formula & space group & method & long-wavelength index of refraction \\
\hline
rhombohedral K$_8$IrO$_6$ (potassium iridium oxide) & #148 & ML-r2SCAN shifted to the HSE06 gap & 1.8 \\
triclinic CsPbUCl$_6$ (cesium lead uranium chloride) & #1 & ML-r2SCAN+rVV10 shifted to the HSE06 gap & 1.8 \\
monoclinic TlCrHfSe$_4$ (thallium chromium hafnium selenide) & #10 & ML-r2SCAN+rVV10 shifted to the HSE06 gap & 3.1 \\
rhombohedral BFeTi(PO$_4$)$_3$ & #161 & ML-r2SCAN+U shifted to the HSE06 gap & 1.8 \\
monoclinic Cs$_2$GeTe$_3$ & #12 & ML-r2SCAN shifted to the HSE06 gap & 2.3 \\
monoclinic CaCeO$_2$Br & #8 & ML-r2SCAN+U shifted to the HSE06 gap & 1.8 \\
C2H10N2O12Cr4Zn3 & C2/c & ML-r2SCAN+rVV10 shifted to the HSE06 gap & 1.9 \\
hexagonal perovskite Ba$_3$LaRu$_2$O$_9$ & - & ML-r2SCAN shifted to the HSE06 gap & 2.4 \\
Zn2InB3Se8 & P-1 & ML-r2SCAN+rVV10 shifted to the HSE06 gap & 2.6 \\
triclinic CsK$_2$TaSe$_4$ (cesium potassium tantalum selenide) & #1 & ML-r2SCAN+rVV10 shifted to the HSE06 gap & 2.1 \\
orthorhombic Cs$_2$NiAs$_2$ (cesium nickel arsenide) & #63 & ML-r2SCAN+rVV10 shifted to the HSE06 gap & 2.7 \\
BaCa4Ag2N4 & P4/ncc & ML-r2SCAN shifted to the HSE06 gap & 2.5 \\
CoSbO4 & Pnma & ML-r2SCAN+U shifted to the HSE06 gap & 2.2 \\
KFeP2Se7 & I-4m2 & ML-r2SCAN+U shifted to the HSE06 gap & 2.5 \\
rhombohedral CaBi$_2$InO$_6$ (calcium bismuth indium oxide) & #146 & ML-r2SCAN+U shifted to the HSE06 gap & 2.4 \\
triclinic Na$_2$InNi$_2$BF$_{13}$ & #1 & ML-r2SCAN shifted to the HSE06 gap & 1.55 \\